Output of a DFT surrogate (not first-principles results).

| compound | space group | theory | shear modulus of elasticity [GPa] |
|---|---|---|---|
| Zn<sub>2</sub>PF | Pna2<sub>1</sub>, #33 | ML-r2SCAN+rVV10 | 16.2 |